Estimates for ideal, clean interfaces

Calculations on cubic Rb₂S(111) covered by rhombohedral Sb(0001) with estimated r²SCAN+rVV10 (remark: this method failed a lab check: work of separation) yield a separation work of 0.2 J m⁻².

Calculations on P63/mmc GaSe(0001) on R-3m MgAl2Se4(0001) with estimated r²SCAN+rVV10 yield a separation work of 0.26 J m⁻².

With estimated r²SCAN+rVV10, we obtain for H-phase Ti₂AlN(0001) covered by hexagonal Pt₂Ge(112̄1) a separation work of 5.05 J m⁻².

Calculations on orthorhombic BaPd(010) covered by CsCl-type VTc(100) with estimated r²SCAN+rVV10 yield a separation work of 1.8 J m⁻².

With estimated r²SCAN+rVV10, we obtain for tetragonal Pb₂ZrTiO₆(110) [perovskite (100)] covered by face-centered cubic Ag(110) (remark: this method failed a lab check: work of separation) a separation work of 1 J m⁻².

Calculations on Rh(001) on MgSiN2(100) (β-NaFeO2 structure) with estimated r²SCAN+rVV10 (remark: this method failed its lab check) yield an ideal work of separation (W_sep) of 2.89 J m⁻².

Calculations on orthorhombic Ag₃PS₄(100) covered by rhombohedral AgInO₂(011̄2) with estimated r²SCAN+rVV10 yield a separation work of 0.85 J m⁻².

With estimated r²SCAN+rVV10, we obtain for Pnma YCuS2(001) on I4/mmm Dy2O2Te(101) a separation work of 0.82 J m⁻².

Calculations on tetragonal KrF₂(112) covered by cubic CdS(110) with estimated r²SCAN+rVV10 yield a separation work of 0.47 J m⁻².

With estimated r²SCAN+rVV10, we obtain for hexagonal LiPd(101̄0) covered by trigonal Co₂AlSi₂(011̄1) a separation work of 3.21 J m⁻².

With estimated r²SCAN+rVV10, we obtain for Fm-3m LaMg3(100) on Fd-3m MgIn2S4(100) (remark: this method failed a lab check: work of separation) a separation work of 2.51 J m⁻².

With estimated r²SCAN+rVV10, we obtain for P63/mmc Mg(0001) on Fm-3m Li2O(111) (remark: this method failed a lab check: work of separation) a separation work of 0.46 J m⁻².

With estimated r²SCAN+rVV10, we obtain for monoclinic BaBiO₃(101̄) covered by cubic Sc₃InN(110) (remark: this method failed a lab check: work of separation) a separation work of 4.18 J m⁻².

With estimated r²SCAN+rVV10, we obtain for orthorhombic Zn₂SnO₄(001) [spinel (100)] covered by tetragonal Sn(100) (remark: this method failed a lab check: work of separation) a separation work of 1.37 J m⁻².

Calculations on tetragonal Nb₅Se₄(110) covered by tetragonal Pt₂Si(100) with estimated r²SCAN+rVV10 yield a separation work of 1.54 J m⁻².

Calculations on trigonal SrSb₂O₆(101̄2) covered by monoclinic AlGa₃N₄(010) [wurtzite (11-20)] with estimated r²SCAN+rVV10 yield a separation work of 1.78 J m⁻².

Calculations on cubic AcH₂(111) covered by NaCl-type ThSe(100) with estimated r²SCAN+rVV10 yield a separation work of 1 J m⁻².

Calculations on rhombohedral NiS(112̄0) covered by cubic ScSb(100) with estimated r²SCAN+rVV10 yield a separation work of 1.19 J m⁻².

With estimated r²SCAN+rVV10, we obtain for tetragonal TiAl₃(112) covered by B2 HoHg(110) a separation work of 2.36 J m⁻².

With estimated r²SCAN+rVV10, we obtain for L21 Co₂MnSn(110) covered by tetragonal Sn(110) a separation work of 2.15 J m⁻².

Calculations on tetragonal GeO₂(110) covered by orthorhombic CoGe₂(110) with estimated r²SCAN+rVV10 (remark: this method failed a lab check: work of separation) yield a separation work of 1.4 J m⁻².

With estimated r²SCAN+rVV10, we obtain for Fd-3m ScNi2(100) on Pm-3n V3Sb(100) a separation work of 4.39 J m⁻².

With estimated r²SCAN+rVV10, we obtain for cubic TiPtGe(100) covered by orthorhombic Sr₂Nb₂O₇(010) a separation work of 0.86 J m⁻².

Calculations on Fd-3m YPt2(110) on Pnma YF3(010) with estimated r²SCAN+rVV10 (remark: this method failed a lab check: work of separation) yield a separation work of 0.87 J m⁻².

With estimated r²SCAN+rVV10, we obtain for body-centered cubic Na(100) covered by tetragonal Fe₂B(211) a separation work of 1.3 J m⁻².

Calculations on orthorhombic perovskite YScO₃(100) covered by hexagonal MoS₂(0001) with estimated r²SCAN+rVV10 yield a separation work of 0.43 J m⁻².

With estimated r²SCAN+rVV10, we obtain for cubic Tl₂PtCl₆(100) covered by tetragonal Pt₃Ge(101) (remark: this method failed a lab check: work of separation) a separation work of 0.59 J m⁻².

With estimated r²SCAN+rVV10, we obtain for hexagonal Ru(101̄0) covered by tetragonal Ir₃Si(001) a separation work of 5.5 J m⁻².

Calculations on the M′-fergusonite-type YTaO₄(1̄11)–Cu(001) interface with estimated r²SCAN+rVV10 (remark: this method failed a lab check: a work of adhesion's change between two substrates) yield an ideal work of separation (W_sep) of 0.88 J m⁻².

Calculations on R-3 Mo3Te4(10-11) on Fm-3m Ag(111) with estimated r²SCAN+rVV10 yield a separation work of 1.12 J m⁻².

Calculations on I4/mmm Pa(101) on P63/mmc CaIn2P2(0001) with estimated r²SCAN+rVV10 (remark: this method failed a lab check: work of separation) yield a separation work of 2.42 J m⁻².

Calculations on face-centered cubic Ag(111) covered by orthorhombic CoB(001) with estimated r²SCAN+rVV10 yield a separation work of 2.55 J m⁻².